# Learned estimates of DFT results for real and hypothetical materials

triclinic InGa₃S₅ (P1, #1) was studied in ML-HSE06, where its estimated smallest direct band-gap energy E_g,dir equals 3.3 eV.